Estimates, from a fitted model

# ML-estimated bandgap [eV]; ML-estimated formation enthalpy [eV atom⁻¹]; ML-estimated Debye temperature [K]; ML-estimated volume per atom V₀ [Å³]
GaAs0.8Bi0.2, 0.50 -0.31 289 24.2
Ag2GeS4Zn, 2.54 -0.49 254 21.4
Ba2SnTe2S2, 1.45 -1.47 170 33.3
Bi3Ga3Rh2Se12, 0.94 -0.51 191 24.8
Cd0.3Sr0.7BiBrO2, 3.05 -1.85 205 20.5
Ge0.7Si0.3O2, 5.87 -2.31 437 12.87
ordered AlP0.75Sb0.25, 1.86 -0.63 432 22.4
GaKS4Sn, 2.81 -0.94 206 27.1